Predictions of a model fitted to DFT for possibly hypothetical materials (not simulated directly):

Calculations on the In$_{0.375}$Ga$_{0.625}$As$_{0.8125}$Sb$_{0.1875}$–Al$_{0.75}$Ga$_{0.25}$As$_{0.1875}$Sb$_{0.8125}$ heterointerface on InP(001) with ML-HSE06 + spin-orbit coupling (remark: this method failed a lab check) yield a valence-band edge of the first layer above that of the second layer of -0.17 eV.
Calculations on the monoclinic Th$_{2}$Ru (20$\bar{1}$) surface in C2/m, no. 12 with ML-DFT-r2SCAN yield an energy of adsorption of NH$_{3}$ (r²SCAN meta-GGA) of -0.82 eV.
Calculations on YIr$_{2}$ deposited on CdZnTe$_{2}$(001) with ML-DFT-r2SCAN yield an interface energy per unit area of 0.42 J m⁻².
Calculations on orthorhombic BaMgZnV$_{2}$O$_{8}$ in Iba2, no. 45 with ML-DFT-HSE06 yield a high-frequency dielectric constant of 3.51.
With ML-DFT-r2SCAN, we obtain for amorphous Ga$_{0.78}$Co$_{0.07}$B$_{0.15}$ (remark: a learned potential made the glass) a mass density of 6.09 g/cm3.
Calculations on amorphous Si$_{0.58}$Hf$_{0.25}$Zr$_{0.17}$O$_{2}$ with ML-r²SCAN+rVV10 (remark: a learned potential made the glass) yield a mass density of 4.33 g/cm3.
Calculations on ZnGeF6 in Fm-3m with ML-DFT-HSE06 yield a high-frequency dielectric constant of 2.04.
With ML-DFT-r2SCAN, we obtain for a dilute Ir dopant in Rh a solution energy relative to the elemental solute of -0.02 eV.
Calculations on the orthorhombic Fe$_{2}$NiB (110) surface in Pnma, no. 62 with ML-DFT-r2SCAN yield a work function Φ of 4.81 eV.
Calculations on the InGaAs (25% In)–MgS heterointerface on GaP$_{0.9375}$Sb$_{0.0625}$(001) with ML-HSE06 + spin-orbit coupling (remark: this method failed a lab check) yield a conduction-band edge of the second layer above that of the first layer of 0.60 eV.
Calculations on F$_{i}$ diffusion in monoclinic MgCd(AsO$_{4}$)F in C2/c, no. 15 (ion charge: -1, path: the easiest) with ML-r²SCAN on a learned potential's paths yield a diffusion energy barrier of 0.36 eV.
Calculations on C17H14ClN3O4 in C2/c with ML-r²SCAN+rVV10 yield a hole eff. mass of 9.4 m_e.
Calculations on a cobalt atom occupying a titanium lattice site in monoclinic Tl$_{2}$TiO$_{3}$ in P2$_{1}$, no. 4 with ML-DFT-HSE06 (remark: further charges may be stable) yield a trap level E$_{t}$ − E$_{v}$ (1-/0) of 0.67 eV.
Calculations on the monoclinic BaTa$_{2}$O$_{6}$ (110) surface in C2/m, no. 12 (from the bulk band edges) with ML-DFT-HSE06 yield an ionization potential (IP) of 7.59 eV.
With ML-DFT-r2SCAN, we obtain for crystalline ZrAlN2 on amorphous HfO2 (remark: a learned potential made the glass) a work of adhesion W$_{ad}$ for rigid separation of 2.99 J m⁻².
With ML-DFT-r2SCAN, we obtain for Mo deposited on InGaP$_{2}$(110) an interface energy per unit area of 0.98 J m⁻².